Predictions of a model fitted to DFT for possibly hypothetical materials.

We ran ML-r²SCAN on GaSn4Sb3Ru4 (P2/m) and found that its highest plasma frequency is 2.99 eV.
When InSnBa2O6 (R-3m) is calculated with ML-r²SCAN, the highest plasma frequency is 1.20 eV.
When Rh2Ba6O (P21/c) is calculated with ML-r²SCAN, the highest plasma frequency is 1.71 eV.
We ran ML-r²SCAN on Al4Cu3Co (P4/mmm) and found that its highest plasma frequency is 5.80 eV.
We ran ML-r²SCAN on RhBaGe2 (Cmcm) and found that its highest plasma frequency is 5.20 eV.
When Co11MnY (C2/m) is calculated with ML-r²SCAN, the highest plasma frequency is 4.10 eV.
We ran ML-r²SCAN on ordered ZrGa0.5Al2.5 (Pbam) and found that its highest plasma frequency is 6.23 eV.
When Ag3Ru4Mg2 (P-4m2) is calculated with ML-r²SCAN, the highest plasma frequency is 4.66 eV.
We ran ML-r2SCAN+rVV10 on Y4As3Ga (Cmmm) and found that its highest plasma frequency is 3.08 eV.
We ran ML-r²SCAN on Au2Sc5Si2 (Cmce) and found that its highest plasma frequency is 2.57 eV.
When CoSi3MoIr3W3 (P3m1) is calculated with ML-r²SCAN, the highest plasma frequency is 3.35 eV.
When AgDySi (P-62m) is calculated with ML-r²SCAN, the highest plasma frequency is 2.00 eV.
When Ti32Ni7Ge8Pd (R-3) is calculated with ML-r²SCAN, the highest plasma frequency is 2.18 eV.
We ran ML-r²SCAN on Ca5La4Al3Zn2Ag2 (I-4) and found that its highest plasma frequency is 1.80 eV.
We ran ML-r²SCAN on YTeS (P4/nmm) and found that its highest plasma frequency is 6.82 eV.
We ran ML-r²SCAN on InY (Cmcm) and found that its highest plasma frequency is 4.08 eV.